ML estimates for possibly hypothetical materials (not calculations)

ML-r2SCAN+rVV10 predicts that the (20-1) surface of Ba2Sr15Ag4P2O26 [C2] has an E_surf of 0.86 J/m².
ML-r²SCAN gives rhombohedral NbCrC2 [#166] a predicted band gap of 0.00 eV.
ML-r²SCAN predicts that monoclinic Na4TlSbO6 [#5] has an average electron effective mass of 0.39 m₀.
ML-r²SCAN gives the (11-2) surface of Na3Ge2BiTe4Se2 [P21] an ionization potential (IP) of 5.14 eV.
ML-r²SCAN gives triclinic Cs2CaNb3FeO11 [#2] a r2SCAN high-frequency relative permittivity of 3.55.
ML-r²SCAN predicts that tetragonal Hf3Au4Sn4 [#121] has a bulk elastic modulus of 106 GPa.
ML-r2SCAN+rVV10 gives W (110) in contact with SnO2 (110) (remark: this method failed a lab check) a work of interfacial separation per unit area of 2.58 J/m².
ML-r2SCAN+rVV10 predicts that amorphous Mo60P22Ba18 oxide (remark: a learned potential made the glass) has a mass density (ρ) of 4.47 g/cm³.
ML-r2SCAN+rVV10 with HSE06 band edges predicts that Fm-3m BaF2 (111) with a R32 Ni3Se2 (10-11) overlayer (remark: this method failed a lab check) has an n-type Schottky barrier of 3.57 eV.
ML-r²SCAN predicts that the (111) facet of cubic NaGeB3 [#205] (from the bulk band edges) has an ionization potential (IP) of 4.72 eV.
ML-r²SCAN gives TaAl9Si3 [R-3m] a plasma frequency ωp of 5.07 eV.
ML-r2SCAN+rVV10 predicts that Fm-3m HfN(100) on R-3m NaHoS2(10-11) (remark: this method failed a lab check) has an interface separation energy of 0.82 J/m².